Machine-learning estimates (not simulated directly)

When cubic double perovskite Sr2ZnWO6 is calculated with ML-r²SCAN, averaged at 300 K, over all directions, the average hole effective mass is 1.40 m₀.